However they are worded, all statements below give machine-learned estimates of the named method's results, not calculations or measurements. Some random noise has been added.

Result for silicon containing one B atom in an interstitial position attached to a single CV defect, ML-predicted HSE06 level, interstitial binding energy (relative to the existing neutral cluster and a distant neutral interstitial, positive if bound): about 6.3 eV.
For the Mn interstitial paired with substitutional Ca at nearest-neighbour distance in Si (Fd-3m), ML-predicted HSE06 gives the neutral-state binding energy as about 2.1 eV.
At the ML-predicted HSE06 level, the total neutral-cluster binding energy for a vacancy whose nearest neighbours include one Be and one Zn in Si is 3.5 eV.
Property: defect-pair binding energy; system: Br substituting for Ge next to the Mg_Ge substitutional defect in SiGe (F-43m) (remark: all defects neutral); ML-predicted HSE06 value: 1.9 eV.
System: a vacant site bordered by one Mg in substitutional positions in Ge (Fd-3m) with a single Fe interstitial attached; functional: ML-predicted HSE06; interstitial detachment energy (cost of moving the added interstitial far from the cluster, all species neutral): about 2.55 eV.
The ML-predicted HSE06 value of the neutral binding energy (referenced to the two isolated neutral defects, positive if pairing is favoured) for a pair of adjacent defects in SiGe (F-43m) comprising the Ta-on-Si substitution and Mn occupying one Si site is 1.51 eV.
Our ML-predicted HSE06 estimate of the binding energy (drop in energy from two distant neutral defects to one neutral pair) for one Pd atom in an interstitial position and the S-on-Si substitution side by side in Si (Fd-3m) is 1.0 eV.
For a system consisting of a pair of adjacent defects in Si comprising Cl on the Si sublattice and interstitial O (remark: all defects neutral), the ML-predicted HSE06 binding energy is about 1.7 eV.
The ML-predicted HSE06 binding energy (separated minus paired, all defects neutral) for substitutional Be on the Si site with one vanadium atom in an interstitial position as its nearest neighbour in SiGe is about 2.26 eV.
Within the ML-predicted HSE06 approximation, the neutral-interstitial binding energy for B at an interstitial site bound to a dopant-vacancy complex of composition Te4V in silicon takes the value 0.9 eV.
Density functional theory with ML-predicted HSE06 puts the interstitial detachment energy (cost of moving the added interstitial far from the cluster, all species neutral) for the vanadium interstitial attached to a monovacancy with four Bi substituted in its first shell in Si at 0.39 eV.
The ML-predicted HSE06 functional places the total binding energy (neutral cluster relative to all its separate neutral parts, positive if bound) for a vacancy whose nearest neighbours include one C and three Mg in germanium at 2.66 eV.
Result for a vacant site bordered by four B in substitutional positions in germanium after capturing the W_i defect (remark: all defects neutral), ML-predicted HSE06 level, stepwise interstitial binding energy: about 4.84 eV.
Our ML-predicted HSE06 estimate of the defect-pair binding energy (all species neutral, positive for attraction) for substitutional Pt on the Si site adjacent to Ni at a site normally held by Si in silicon is 0.3 eV.
Within the ML-predicted HSE06 approximation, the pair dissociation energy (energy needed to split the neutral pair into isolated neutral defects) for the nearest-neighbour configuration of Nb occupying one Ge site and an interstitial H atom in SiGe, ordered as zinc blende (the real alloy is random) takes the value 1.9 eV.
Our ML-predicted HSE06 estimate of the defect-pair binding energy for the nearest-neighbour pair of a single Mn atom replacing Ge and an interstitial Li atom in SiGe (remark: all defects neutral) is 1.5 eV.
Density functional theory with ML-predicted HSE06 puts the total vacancy-dopant binding energy for a single CSi2V defect in Ge (remark: all defects neutral) at 0.0 eV.
For the complex formed when an interstitial vanadium atom joins a complex of one vacancy and one Se on adjoining lattice sites in Si (Fd-3m), ML-predicted HSE06 gives the attachment energy (one extra neutral interstitial joining a neutral cluster, positive if bound) as about 3.3 eV.
